Pd8Co4Fe (001) (#12) / ML-r2SCAN / adsorption energy of H by r2SCAN: -0.38 eV
Sn2AlIr5Sc2 (201) (#127) / ML-r2SCAN / adsorption energy of F by r2SCAN: -1.68 eV
Zn6Mg9Hf3As2 (110) (#5) / ML-r2SCAN / adsorption energy of F by r2SCAN: -2.55 eV
HfNb5C5 (C2/m), (10-1) surface / ML-RPBE / adsorption energy of C by RPBE: 0.69 eV
Sb13B2 (010) (#2) / an ML model of the study of adsorption in HSE06+D4 (starting from r2SCAN's structures) / adsorption energy of H by HSE06+D4: -0.04 eV
Sc4Ti2Ge3C3 (C2/c), (310) surface / ML-r2SCAN / adsorption energy of OH by r2SCAN: -2.18 eV
Zn8Y (001) (#139) / ML-RPBE / adsorption energy of H by RPBE: 0.16 eV
Np3BiTe4O12F4 (Pca21), (010) surface / an ML model of the study of adsorption in HSE06+D4 (starting from r2SCAN's structures) / adsorption energy of H by HSE06+D4: -0.08 eV
BaThO3 (R-3c), (10-14) surface / ML-r2SCAN / adsorption energy of S by r2SCAN: -0.37 eV
La3Ta2Ga2N4 (I4/mmm), (103) surface / ML-RPBE / adsorption energy of CO by RPBE: -1.93 eV
Sb2Ga4O9 (010) (#55) / an ML model of the study of adsorption in HSE06+D4 (starting from r2SCAN's structures) / adsorption energy of OH by HSE06+D4: 1.96 eV
AuAlSi (210) (#62) / ML-RPBE / adsorption energy of HCOO by RPBE: -1.92 eV
Zr4CN3 (R-3m), (01-18) surface / ML-r2SCAN / adsorption energy of H by r2SCAN: -0.25 eV
Ti4MgC2O3 (10-12) (#194) / an ML model of the study of adsorption in HSE06+D4 (starting from r2SCAN's structures) / adsorption energy of O by HSE06+D4: -2.56 eV
Cd2Sn3O8 (P63mc), (10-10) surface / an ML model of the study of adsorption in HSE06 (starting from r2SCAN's structures) / adsorption energy of H by HSE06: -0.71 eV
Zr5RbON5 (101) (#11) / ML-RPBE / adsorption energy of H by RPBE: -0.47 eV